Values estimated by a neural network for materials that may not exist:

[ML-r2SCAN] Ta35WN18 (Cm): plasma frequency = 2.56 eV
[ML-r²SCAN with HSE06 band edges] ErBi2O4Cl (P4/mmm), Er vacancy, in the growth that favours it most (remark: further charges may be stable): formation energy with Fermi level in mid gap = 5.13 eV
[ML-r²SCAN+rVV10, quasi-harmonic to first order] InAl2Sb3 (Cc): mean linear thermal expansion at 300 K by r2SCAN = 5.0 10⁻⁶/K
[ML-r2SCAN] PdS2 (P3), paired Pd-on-S and S-on-Pd antisites, charge: 0: energy to exchange two nearby atoms = 2.53 eV
[ML-r²SCAN, quasi-harmonic to first order] CaZnSi (P4/nmm): mean linear thermal expansion at 300 K by r2SCAN = 15.8 10⁻⁶/K
[ML-r2SCAN] Si3Ta on amorphous ZrO2 (remark: a learned potential made the glass): unrelaxed work of separation = 1.79 J/m²
[ML-r²SCAN+rVV10] MgSiAsP (I212121), at 300 K: isotopically pure lattice thermal conductivity = 17.8 W/(m K)
[ML-r²SCAN+rVV10] SrLaAgTe2Se (R3), at 300 K: isotopically pure lattice thermal conductivity = 1.00 W/(m K)
[ML-r2SCAN] CaTi2O5 (P1): shear modulus = 65 GPa
[ML-r²SCAN+rVV10 with HSE06 band edges] bismuth(0001) in contact with calcium oxide (001) (rock salt structure): electron barrier = 3.65 eV
[ML-r²SCAN+rVV10] amorphous YSbSe (atomic ratio Y:Sb:Se = 23:40:37) (remark: a learned potential made the glass): Young's modulus = 38.8 GPa
[ML-r²SCAN+rVV10] osmium(0001)/single-layer indium monoselenide contact: unrelaxed work of separation = 2.15 J/m²
[ML-r²SCAN with HSE06 band edges] FrSiON (Cmce), Fr monovacancy (remark: further charges may be stable): transition level above valence band (+1/0) = 0.19 eV
[ML-PBEsol] Y2ZnN (P63/mmc), (10-11) surface: surface energy = 1.05 J/m2
[ML-r²SCAN+rVV10] Mg3ScTiPt5 (Pm): estimated band gap = 0.00 eV
[ML-r²SCAN+U, with HSE06's ε∞] Mg2FeTaO6 (R3): static dielectric constant = 19.6
[ML-r²SCAN+U and HSE06] NiFe(CO3)2 (P-1): static dielectric constant = 7.5
[ML-r2SCAN] CsK(H6TeO6)(SO4) (P21/c): static dielectric constant = 5.95
[ML-HSE06] Sr2PO3N (Pnma), C incorporated on the O sublattice (remark: further charges may be stable): transition level above valence band (0/-1) = 2.11 eV
[ML-r²SCAN+rVV10 with HSE06 band edges] film of InGaP2(100) [zincblende (110)] on yttrium niobate (010): valence offset (film less substrate) = 3.52 eV
[ML-r2SCAN] amorphous Si32.5Al1O66.5 (remark: a learned potential made the glass): estimated gap with tail states = 5.24 eV
[ML-r²SCAN with HSE06 band edges] cation-ordered wurtzite Zn3WN4, Al incorporated on the Zn sublattice (remark: further charges may be stable): transition level above valence band (+1/0) = 3.38 eV
[ML-r²SCAN+U and HSE06] Sr3MnHf2O9 (P63): static dielectric constant = 23.9
[an ML model of a dielectric-dependent hybrid+SOC] KTa0.5Sb0.5O3/NaTa0.5Sb0.5O3 heterostructure, (001) orientation, at the in-plane lattice constant of SrTiO3 (remark: this method failed a lab check): hole barrier from the first layer into the second = 0.00 eV
[ML-HSE06+SOC] In0.6875Al0.3125As/In0.3125Al0.6875As0.5Sb0.5 on AlSb(001) (remark: this method failed a lab check): electron barrier from the first layer into the second = 0.72 eV
[ML-PBEsol] Ta3V2PCN2 (P4/mmm): bulk modulus = 297 GPa
[ML-r2SCAN] Ni2Pd6Zn (Fmmm): phonon-limited resistivity at 300 K = 5.4 μΩ cm
[ML-HSE06+SOC] InGaSb (In content 31.25%)/AlGaSb (Al content 18.75%) heterostructure, (001) orientation, at the in-plane lattice constant of InP (remark: this method failed a lab check): electron barrier from the first layer into the second = 0.22 eV
[ML-HSE06] AgCuCdSiSe4 (I-4), Cr incorporated on the Cu sublattice (remark: further charges may be stable): transition level above valence band (+1/0) = 0.92 eV
[ML-HSE06 with spin-orbit coupling where it matters] Y2Ge4O11 (P-6), carriers: electrons: mean electron effective mass = 0.45 m_e
[ML-r²SCAN+U] Ni5Nb2O8 (P-1): bulk modulus = 167 GPa
[ML-r²SCAN+U] MnAu2F8 (P21/c) (remark: without LO-TO splitting): highest zone-center phonon frequency = 610 cm-1